Predictions of a model fitted to DFT (not simulated directly)

ML-HSE06 hybrid DFT gives Ni2PtO4 (space group C2/m) a predicted energy band gap of 2.7 eV.

ML-HSE06 hybrid DFT gives BaCr3NiO11Zn (space group C2/c) a predicted energy band gap of 2.1 eV.

ML-HSE06 hybrid DFT gives Rb2S3Sn (space group C2/m) a predicted energy band gap of 3.3 eV.

ML-HSE06 hybrid DFT predicts that AlS9SbY4 (space group Aea2) has a predicted energy band gap of 3.2 eV.

ML-HSE06 hybrid DFT gives Ag3HfInO5 (space group P21/c) a predicted energy band gap of 2.1 eV.

ML-HSE06 hybrid DFT predicts that Li3Fe2(S2O7)2 (space group P1) has a predicted energy band gap of 3.3 eV.

ML-HSE06 hybrid DFT gives C12H13BO8 (space group P21) a predicted energy band gap of 4.5 eV.

ML-HSE06 hybrid DFT gives Na5TiAs3 (space group P21/c) a predicted energy band gap of 1.5 eV.

ML-HSE06 hybrid DFT gives C2STeY4 (space group P-6m2) a predicted energy band gap of 0.0 eV.

ML-HSE06 hybrid DFT gives Pa2S3 (space group P21/m) a predicted energy band gap of 0.0 eV.

ML-HSE06 hybrid DFT predicts that AgAsO6Te (space group P-31c) has a predicted energy band gap of 2.1 eV.

ML-HSE06 hybrid DFT predicts that Zr4NpTi2Mo3Se21 (space group C2/m) has a predicted energy band gap of 0.1 eV.

ML-DD-r2SCANH with spin-orbit coupling predicts that KInBr4 (potassium tetrabromoindate) (space group P21/c) has a predicted energy band gap of 5.8 eV.

ML-HSE06 hybrid DFT gives Hf2N4Si (space group Pnma) a predicted energy band gap of 2.6 eV.

ML-HSE06 hybrid DFT predicts that SmCuAsO (space group P4/nmm) (remark: 4f levels left out) has a predicted energy band gap of 0.0 eV.

ML-HSE06 hybrid DFT predicts that Ba3CaCuO17Si6 (space group Ama2) has a predicted energy band gap of 4.5 eV.

ML-HSE06 hybrid DFT predicts that AuCs2MgSe4 (space group Amm2) has a predicted energy band gap of 0.5 eV.

ML-HSE06 hybrid DFT gives CuGdRaSe3 (space group Cmcm) a predicted energy band gap of 1.9 eV.

ML-HSE06 hybrid DFT gives AsBiCu2S4 (space group Pm) a predicted energy band gap of 1.1 eV.

an ML model of an optimally tuned hybrid with spin-orbit coupling predicts that Ag2K2Se4Th (space group C2/m) has a predicted energy band gap of 2.4 eV.

ML-DD-r2SCANH with spin-orbit coupling gives CuIn2PS2 (space group I-4m2) a predicted energy band gap of 0.8 eV.

ML-HSE06 hybrid DFT gives O12Sc2Te3 (space group P-3m1) a predicted energy band gap of 4.3 eV.

ML-HSE06 hybrid DFT predicts that HfK2Li2O4 (space group P42/mcm) has a predicted energy band gap of 5.3 eV.

ML-HSE06 hybrid DFT predicts that BiCd2Pb21Sb15Sr7 (space group Amm2) has a predicted energy band gap of 0.0 eV.

ML-DD-r2SCANH with spin-orbit coupling predicts that AlIn6GaP8 (space group P21/m) has a predicted energy band gap of 1.7 eV.

ML-HSE06 hybrid DFT gives Na2S3Sn2 (space group Cm) a predicted energy band gap of 1.9 eV.

ML-DD-r2SCANH with spin-orbit coupling predicts that GaF3 (space group Pnma) has a predicted energy band gap of 10.9 eV.

ML-DD-RSH-CAM with spin-orbit coupling gives Se11Te2Ti11W12 (space group P31m) a predicted energy band gap of 0.3 eV.

ML-GW (G₀W₀@r2SCAN) gives Sb2O5 (antimony pentoxide) (space group C2) a predicted energy band gap of 2.9 eV.

ML-HSE06 hybrid DFT gives CsF7Pb2Rb2 (space group C2/m) a predicted energy band gap of 4.5 eV.

ML-HSE06 hybrid DFT predicts that AgF6ScTl2 (space group Fm-3m) has a predicted energy band gap of 4.5 eV.

ML-evGW0 predicts that S4SiSnSr (space group P21/m) has a predicted energy band gap of 3.6 eV.